Values estimated by a neural network for materials that may not exist (not calculations).

With ML-r2SCAN, we obtain for Ta₁₂Ni₉B₁₆Ir₃ in P4/mmm an electronic density of states N(EF) with SO coupling of 0.348 per eV per atom.

With ML-HSE06, we obtain for the (001) face of CsRb₂Gd₃Pd₃S₁₂ in P2₁ (from the bulk band edges) an EA of 1.93 eV.

With ML-HSE06, we obtain for the (310) face of Fe₂GaN₃ in Cmc2₁ (from the bulk band edges) an EA of 3.49 eV.

Calculations on Si₂B₇P₇ in R3m with ML-r2SCAN yield a phonon free energy at 600 K of 25 meV atom⁻¹.

With ML-r2SCAN+rVV10 shifted to the HSE06 gap, we obtain for ZnH33C23N3O9 in C2/c a predicted energy difference ΔE (absorption onset minus band gap) of 0.077 eV.

With ML-r2SCAN, we obtain for Rh₂BiO₂ in I4/mmm a solar absorptivity of the opaque material of 47.5 %.

Calculations on Cu₅ZnSn in P4/mmm with ML-r2SCAN yield a bulk/shear modulus ratio of 3.71.

Calculations on Ge₁₄H₁₄IMnO₆ in P2₁ with ML-r2SCAN+rVV10 yield a V/N of 16.2 Å^3/atom.

With ML-r2SCAN+rVV10, we obtain for a cubic YAG(100)/hexagonal tungsten diselenide (0001) stack an interface dipole barrier of 0.14 eV.

Calculations on Tm3Ga5HfO14 in Aem2 with ML-r2SCAN yield a dimensionless Fröhlich coupling strength for electrons of 1.87.

Calculations on NiGaSe2F in P4/nmm with ML-r2SCAN shifted to the HSE06 gap + SOC yield an ideal PCE at 0.5 μm absorber thickness (direct transitions only) of 17.3 %.

With ML-r2SCAN with HSE06 band edges, we obtain for V3Ir on SiGe(110) (remark: this method failed a lab check) a hole Schottky barrier of 0.33 eV.

Calculations on AlRuWO₆ in P4₂nm with ML-r2SCAN+U yield a hole density-of-states effective mass of 8.8 m_e.

Calculations on Te₂Ge₃S₈ in C2/m with ML-r2SCAN shifted to the HSE06 gap + SOC yield a long-wavelength birefringence of 0.68.

Calculations on Sr₂ZrO₄ in C2/m (at 300 K) with ML-r2SCAN yield an isochoric heat capacity Cv of 2.18 MJ/(m³ K).

Calculations on the junction between In₀.₅Ga₀.₅As and cadmium sulfide on In₀.₃₇₅Al₀.₆₂₅As(001) with ML-HSE06 + SOC yield a predicted bandgap of In₀.₅Ga₀.₅As of 0.72 eV.

With ML-r2SCAN, we obtain for NiGa₄ in C2/m a lightness (L*) of 84.9.

Calculations on NiCoV₄O₁₂ in P1 with ML-r2SCAN+U yield a predicted minimum direct band gap of 2.29 eV.

With ML-r2SCAN, we obtain for C₁₈H₁₄N₄ in P1̄ a universal anisotropy index A^U of 5.7.

Calculations on Na₁₀Co₃Ag₅S₃O₆ in Pm with ML-r2SCAN and HSE06 yield a position of the strongest infrared absorption band of 635 cm^-1.

With ML-r2SCAN+U, we obtain for MoFePtCa₆ in P3̄1c a V/N of 29.1 Å^3/atom.

Calculations on Sr₃In₂WO₉ in P3̄m1 with ML-r2SCAN yield a ΔE to next CB of 0.05 eV.

With ML-r2SCAN+rVV10, we obtain for Sr₂Zn₄BiSb₃ in P4̄m2 a Debye characteristic temperature of 188 K.

Calculations on Rb3TlGe4S10 in C2/c with ML-r2SCAN+rVV10 and r2SCAN yield an αh of 5.9.